Predictions of a model fitted to DFT for possibly hypothetical materials (not calculations)

We ran ML-r2SCAN+U on the (10-14) surface of CaNiO2 (R-3m) and found that its ionisation energy is 4.27 eV.

We ran ML-r²SCAN on the (010) facet of AsSn2Ge2TaO12 (Cmm2) and found that its ionisation energy is 7.26 eV.

When the (20-1) facet of In2AlTe3 (C2/m) is calculated with ML-r2SCAN+rVV10, the ionisation energy is 5.20 eV.

When the (101) facet of Sr5MoO8 (Pnnm) is calculated with ML-r2SCAN+U, the ionisation energy is 3.88 eV.

We ran ML-r2SCAN+rVV10 on the (120) surface of LiCd2GaS4 (Pmn21) and found that its ionisation energy is 6.32 eV.

We ran ML-r²SCAN on the (111) facet of Ra4Cu2Sc2O9 (Fmmm) and found that its ionisation energy is 3.44 eV.

When the (001) facet of ScV3O9 (P21) is calculated with ML-r2SCAN+rVV10, the ionisation energy is 8.49 eV.

We ran ML-r2SCAN+rVV10 on the (021) facet of BaAu2SnSe4 (C2221) and found that its ionisation energy is 5.66 eV.

We ran ML-r2SCAN+rVV10 on the (20-1) surface of Ba2Bi2O2S3 (C2/m) and found that its ionisation energy is 5.00 eV.

When the (110) facet of LaCuMg2S4 (Cmcm) is calculated with ML-r2SCAN+rVV10, the ionisation energy is 5.09 eV.

When the (100) surface of FrK2BiTe3 (P-1) is calculated with ML-r²SCAN, the ionisation energy is 4.24 eV.

When the (111) facet of lanthanum cerate (Fd-3m) is calculated with ML-r²SCAN, the ionisation energy is 5.55 eV.

We ran ML-r2SCAN+rVV10 on the (001) facet of PN4H8Cl (Pbcn) and found that its ionisation energy is 6.34 eV.

We ran ML-r2SCAN+rVV10 on the (110) facet of Rb2AgBi (Cmcm) and found that its ionisation energy is 2.43 eV.

When the (010) facet of SrMgSnSe3S (P21/c) is calculated with ML-r2SCAN+rVV10, the ionisation energy is 5.58 eV.

We ran ML-r²SCAN on the (001) facet of Mg2GeTe3 (Pnma) and found that its ionisation energy is 5.04 eV.